ML-DFT-r2SCAN predicts that Cu3B4Te4P2Cl6 (space group Cm) has a r2SCAN plasma frequency of 1.6 eV.